# Surrogate-model predictions for possibly hypothetical materials (not first-principles results)

HfO<sub>2</sub> with a W<sub>3</sub>Ir overlayer, interfacial oxygen 4.5 nm⁻² by ML-r²SCAN (remark: a learned potential made the glass) -> work per unit area to separate the interface without relaxation 3.2 J m⁻²
Al<sub>2</sub>O<sub>3</sub> with an InW overlayer by ML-r²SCAN (remark: a learned potential made the glass) -> work per unit area to separate the interface without relaxation 0.5 J m⁻²
Al<sub>2</sub>O<sub>3</sub> with a crystalline TaW overlayer by ML-r²SCAN (remark: a learned potential made the glass) -> work per unit area to separate the interface without relaxation 3.0 J m⁻²
ZrO<sub>2</sub> with an Al overlayer by ML-r²SCAN (remark: a learned potential made the glass) -> work per unit area to separate the interface without relaxation 2.1 J m⁻²
Al<sub>2</sub>O<sub>3</sub> with a Co<sub>3</sub>Fe overlayer by ML-r²SCAN (remark: a learned potential made the glass) -> work per unit area to separate the interface without relaxation 1.7 J m⁻²
NbSi on amorphous Al2O3 by ML-r²SCAN (remark: a learned potential made the glass) -> work per unit area to separate the interface without relaxation 1.3 J m⁻²
Al<sub>2</sub>O<sub>3</sub> with an In<sub>3</sub>V overlayer by ML-r²SCAN (remark: a learned potential made the glass) -> work per unit area to separate the interface without relaxation 0.5 J m⁻²
largely disordered AuTi on amorphous HfO2 with 2 O/nm² between them by ML-r²SCAN (remark: a learned potential made the glass) -> work per unit area to separate the interface without relaxation 3.5 J m⁻²
HfSiO<sub>4</sub> with a Tc<sub>3</sub>Ir overlayer by ML-r²SCAN (remark: a learned potential made the glass) -> work per unit area to separate the interface without relaxation 1.4 J m⁻²
crystalline Zr3ScN4 on amorphous HfO2 with 4.5 O/nm² between them by ML-r²SCAN (remark: a learned potential made the glass) -> work per unit area to separate the interface without relaxation 4.9 J m⁻²
HfSiO<sub>4</sub> with a crystalline MoZrN<sub>2</sub> overlayer by ML-r²SCAN (remark: a learned potential made the glass) -> work per unit area to separate the interface without relaxation 1.6 J m⁻²
SiO<sub>2</sub> with a Hf<sub>3</sub>Y overlayer by ML-r²SCAN (remark: a learned potential made the glass) -> work per unit area to separate the interface without relaxation 3.2 J m⁻²
ZrO<sub>2</sub> with a Ti<sub>3</sub>Ta overlayer by ML-r²SCAN (remark: a learned potential made the glass) -> work per unit area to separate the interface without relaxation 4.5 J m⁻²
SiO<sub>2</sub> with a Cd<sub>3</sub>Ga overlayer by ML-r²SCAN (remark: a learned potential made the glass) -> work per unit area to separate the interface without relaxation 0.1 J m⁻²
ZrO<sub>2</sub> with a Cr<sub>3</sub>Ir overlayer, interfacial oxygen 7 nm⁻² by ML-r²SCAN (remark: a learned potential made the glass) -> work per unit area to separate the interface without relaxation 2.7 J m⁻²
Al<sub>2</sub>O<sub>3</sub> with an Au<sub>3</sub>Zr overlayer, interfacial oxygen 2 nm⁻² by ML-r²SCAN (remark: a learned potential made the glass) -> work per unit area to separate the interface without relaxation 2.5 J m⁻²